amorphous As₂₆Si₁₅Te₄₁S₁₈
functional: ML-r2SCAN+D3
remark: a learned potential made the glass
energy of formation: -0.1 eV/atom

amorphous 40.8MgO–19.1Al₂O₃–31.8SiO₂–8.3Ta₂O₅ (mol%)
functional: ML-r2SCAN meta-GGA
remark: a learned potential made the glass
energy of formation: -3.0 eV/atom

amorphous Ge₀.₆₄Al₀.₂₇Sc₀.₀₉O₁.₀₀₇N₀.₅₄₂
functional: ML-r2SCAN meta-GGA
remark: a learned potential made the glass
energy of formation: -1.9 eV/atom

amorphous Ga₁₂As₂₅Np₈Se₅₅
functional: ML-r2SCAN+D3
remark: a learned potential made the glass
energy of formation: -0.4 eV/atom

amorphous Ge oxynitride with 40% N
functional: ML-r2SCAN meta-GGA
remark: a learned potential made the glass
energy of formation: -1.4 eV/atom

amorphous 54SiO₂–46MgO (mol%)
functional: ML-r2SCAN meta-GGA
remark: a learned potential made the glass
energy of formation: -2.9 eV/atom

amorphous As18Ga6Se76
functional: ML-r2SCAN+D3
remark: a learned potential made the glass
energy of formation: 0.0 eV/atom

amorphous 98.5SiO₂–1.5Y₂O₃ (mol%)
functional: ML-r2SCAN meta-GGA
remark: a learned potential made the glass
energy of formation: -2.9 eV/atom

amorphous Si₃₁Se₆₉
functional: ML-r2SCAN+D3
remark: a learned potential made the glass
energy of formation: -0.4 eV/atom

amorphous Mg₀.₅Si₀.₅O₁.₂₆₅N₀.₁₅₆
functional: ML-r2SCAN meta-GGA
remark: a learned potential made the glass
energy of formation: -2.7 eV/atom

amorphous Al₀.₅Si₀.₃₈La₀.₁₂O₁.₃₅₈N₀.₂₂₁
functional: ML-r2SCAN meta-GGA
remark: a learned potential made the glass
energy of formation: -2.8 eV/atom

amorphous As47La30Sc23 oxide
functional: ML-r2SCAN meta-GGA
remark: a learned potential made the glass
energy of formation: -2.9 eV/atom

amorphous Ge₈As₉₂
functional: ML-r2SCAN+D3
remark: a learned potential made the glass
energy of formation: 0.0 eV/atom

amorphous La52Cu25Si23 oxide
functional: ML-r2SCAN meta-GGA
remark: a learned potential made the glass
energy of formation: -3.1 eV/atom

amorphous Ge₀.₄₃Sr₀.₃₈Al₀.₁₉O₀.₈₁₁N₀.₄₇₆
functional: ML-r2SCAN meta-GGA
remark: a learned potential made the glass
energy of formation: -2.1 eV/atom

amorphous Al55Si36Y9 oxynitride with 20% N
functional: ML-r2SCAN meta-GGA
remark: a learned potential made the glass
energy of formation: -2.7 eV/atom